Estimates from a network trained on simulations for materials that may not exist:

Within ML-r²SCAN, quasi-harmonic to first order, Nd3TaO7 (C2221) is found to have a mean linear thermal expansion coefficient at 300 K from r2SCAN of 5.0 10⁻⁶/K.
monoclinic PSbO$_5$ (C2/c) was studied in ML-r2SCAN meta-GGA, where its optical dielectric constant calculated with r2SCAN equals 3.01.
Mg2RuCl6 (C2/m) was studied in ML-r²SCAN+rVV10, where its formation energy per atom equals -1.66 eV atom⁻¹.
Within ML-r²SCAN+rVV10, tetragonal Ca$_4$Pd$_3$Bi$_8$ (P-4m2) is found to have a formation energy per atom of -0.58 eV atom⁻¹.
C18H33P3O5 (P1) was studied in ML-HSE06 hybrid DFT, where its predicted bandgap equals 6.01 eV.
Hf$_5$Si$_3$ on AlGaN$_2$(0001) was studied in ML-r²SCAN with HSE06 band edges (remark: this method failed a lab check), where its n-type Schottky barrier height equals 0.71 eV.
Im-3m Na(100) on I4/mmm Cs2HgO2(001) was studied in ML-r²SCAN+rVV10 (remark: this method failed a lab check), where its work of interfacial separation equals 0.25 J/m^2.
amorphous Al0.5Be0.5O1.07N0.12 on monolayer WS2 was studied in ML-r²SCAN with hybrid band edges (remark: a learned potential made the glass; this method failed a lab check), where its conduction-edge offset (barrier for electrons) equals 2.48 eV.
Within ML-r2SCAN meta-GGA, tetragonal SnO$_2$(112) (I4/mmm) is found to have an ionization energy of 7.77 eV.
Within ML-r2SCAN meta-GGA, Au7Al3 (C2/m) is found to have a bulk modulus of 138 GPa.
Within ML-r²SCAN+rVV10 with HSE06 band edges, the MoSe$_2$ monolayer/Ni(111) interface (remark: this method failed a lab check) is found to have an n-type Schottky barrier height of 0.82 eV.
Within ML-r²SCAN+rVV10, monoclinic Cr$_2$CuAgCl$_8$ (C2/m) is found to have a CBM effective mass of 4.1 mₑ.